crystal & symmetry & functional & plasma frequency ωp [eV] \\
\hline
Ga2ZnRuSr & P4/mmm, #123 & ML-r²SCAN & 2.9 \\
Co4SbTe3 & P63/mmc & ML-r²SCAN & 2.9 \\